- Nb₃Sc₁₀Sb₃Se₈ in Fmmm: ML-HSE06 predicted band gap 0.00 eV
- NiB(010)/InSb(100) interface: ML-r2SCAN+rVV10 with HSE06 band edges (remark: this method failed a lab check) electron barrier -0.02 eV
- MoNiO₃ in P1̄, (1̄13) surface plane: ML-r2SCAN ionization potential 4.90 eV
- SnO(001) on rhombohedral Al₂O₃(112̄3): ML-r2SCAN+rVV10 with HSE06 band edges valence offset (film less substrate) 2.87 eV
- MgK₂Cs₆SiS₈ in P2₁/m: ML-r2SCAN+rVV10 energy of formation -1.35 eV per atom
- β-Al1.25In0.5Ga0.25O3/β-Al0.5Ga1.5O3 on β-Al1.5In0.5O3(010): an ML model of a dielectric-dependent hybrid + SOC (remark: this method failed a lab check) hole barrier from the first layer into the second -0.23 eV
- FeScP in Pnma: ML-r2SCAN resistivity at 300 K 81 μΩ cm
- Rh(001) on CeO2(110) (fluorite structure): ML-r2SCAN+rVV10 (remark: this method failed a lab check) work of separation 1.99 J/m²
- a-TaAlNi (atomic ratio Ta:Al:Ni = 72:22:6): ML-r2SCAN (remark: a learned potential made the glass) formation energy -0.01 eV/atom
- ZnCu₄Sm in F4̄3m, (111) surface plane: ML-r2SCAN surface energy 1.45 J/m²
- GdAlO3 in P3, (01-13) surface: ML-r2SCAN ionization potential 6.30 eV
- non-crystalline La–Si–Al–O (15.9 at.% La, 15.5 at.% Si, 5.5 at.% Al and 63.1 at.% O): ML-r2SCAN+rVV10 (remark: a learned potential made the glass) Young's modulus 80 GPa
- sodium triselenide (Na₂Se₃) in Cmc2₁, migration of the sodium interstitial, ion charge: 1, path: the easiest: ML-HSE06 on a learned potential's paths migration barrier 0.23 eV
- amorphous Al31In16Te53: ML-r2SCAN+rVV10 (remark: a learned potential made the glass) density 4.92 g/cm³
- amorphous C50B19Sc17Sr14 oxynitride with 29% N: ML-r2SCAN with HSE06's shift (remark: a learned potential made the glass; this method failed a lab check) predicted Tauc gap 4.41 eV
- Ni₃Mg₂O₈ in C2/m, bismuth at the nickel position: an ML model of the study of a defect (r2SCAN, against HSE06's band edges, with one trapped carrier's self-interaction removed) (remark: further charges may be stable) defect's formation energy in mid-gap, under the growth that favours it 1.23 eV
- Ra₄Hf₃Co₃Si₃Pt₂ in I4mm: ML-r2SCAN shear modulus 24.8 GPa
- Ru₄Ga₃CeI₁₆ in P2: ML-r2SCAN shear modulus 6.2 GPa
- amorphous Si61Al39 oxynitride with 35% N: an ML model of a learned potential density 2.74 g/cm³
- Ba3CaZnSi2N6 in P-1: ML-HSE06 predicted band gap 2.85 eV
- In(101) deposited on cubic perovskite-structured KTaO₃(110): ML-r2SCAN+rVV10 with HSE06 band edges electron barrier -0.57 eV
- NpPb₂TlBr₈ in P2/m: ML-r2SCAN+rVV10 mean electron mass 17.8 electron masses
- Mg₂PdSbP in Immm, (112) surface plane: ML-r2SCAN+rVV10 surface energy 0.73 J/m²
- PbAg₂Se₃ in Imm2, neutral vacant selenium site, selenium-rich environment: ML-r2SCAN+rVV10 defect formation energy 0.80 eV